## ScGa on GaN(0001)
ML-r2SCAN with HSE06 band edges results
remark: this method failed a lab check
electron barrier: 0.61 eV

## rhombohedral LaWN3
ML-DFT-r2SCAN results
remark: without LO-TO splitting
highest zone-center phonon: 980 cm⁻¹

## CuPtO2 (R-3m), N on O's site
ML-r2SCAN with HSE06 band edges results
remark: further charges may be stable
transition level above valence band (+1/0): 0.19 eV

## Ag3NbTe2S2 (Cmm2)
ML-r2SCAN+rVV10 results
mean lattice thermal conductivity with one isotope of each element at 300 K by the Boltzmann equation in r2SCAN: 2.16 W/(m K)

## Pt2Si (101) [I4/mmm]/WS2 (0001) [P63/mmc]
ML-r2SCAN+rVV10 with HSE06 band edges results
remark: this method failed a lab check
electron barrier: 0.70 eV

## RbGa2AuSe2O11 (#15)
ML-DFT-r2SCAN results
static dielectric constant: 7.7

## BaTiO3–PbTiO3 heterointerface (substrate: Ca0.5Pb0.5HfO3(001))
an ML model of a dielectric-dependent hybrid+SOC results
remark: this method failed a lab check
hole barrier from the first layer into the second: -0.80 eV

## ZnS0.6875Te0.3125/In0.5Al0.5As on InP(001)
ML-HSE06+SOC results
remark: this method failed a lab check
electron barrier from the first layer into the second: -0.08 eV

## BiZrSbO6 (#8)
ML-DFT-r2SCAN results
electron effective mass: 0.65 electron masses

## crystalline WAlN2 gate on amorphous HfSiO4
ML-DFT-r2SCAN results
remark: a learned potential made the glass; this method failed a lab check
effective work function: 4.30 eV

## K7PrCu8P14S44 (#28)
ML-DFT-r2SCAN results
remark: without LO-TO splitting
highest zone-center phonon: 637 cm⁻¹

## MgIr3In3 (#166)
ML-DFT-r2SCAN results
formation energy: -0.28 eV per atom

## Ca2Ag3Zn4Ti (P-4m2)
ML-DFT-r2SCAN results
plasma frequency: 3.44 eV

## Ti2PdS4O2 (C2)
ML-DFT-HSE06 results
electronic permittivity: 10.5

## WMoTe2Se2 (#187), neutral selenium monovacancy (VSe), selenium chemical potential at its upper limit
ML-DFT-r2SCAN results
formation energy: 3.45 eV

## KLiZnS2 (#119), neutral sulfur monovacancy (VS), sulfur chemical potential at its upper limit
ML-r2SCAN+D4 results
formation energy: 3.79 eV

## InTi4N5(10-1) surface (#5)
ML-DFT-r2SCAN results
surface energy: 1.04 J/m²

## Ti6Be7P2C2 (#160)
ML-DFT-r2SCAN results
predicted band gap: 0.00 eV

## Mg3V2O8 (#166), platinum dopant on a vanadium site (Pt_V), under the most favorable growth conditions for the defect
ML-r2SCAN with HSE06 band edges results
remark: further charges may be stable
formation energy with Fermi level in mid gap: 2.77 eV

## CoSbS (P213)
ML-HSE06+D3 results
predicted band gap: 1.38 eV

## In0.5Al0.0625Ga0.4375As/InAs0.1875P0.8125 on InP(001)
ML-HSE06+SOC results
remark: this method failed a lab check
hole barrier from the first layer into the second: 0.29 eV

## Mn5Se4 (#14), Mn and Se on each other's sites, charge: 0
ML-DFT-r2SCAN results
energy to exchange two nearby atoms: 5.34 eV

## Sr (111)/VN (001)
ML-r2SCAN+rVV10 results
remark: this method failed a lab check
work of separation: 1.33 J/m²

## InAsO4(11-1) surface (#15), from the bulk band edges
ML-DFT-r2SCAN results
ionization energy: 8.15 eV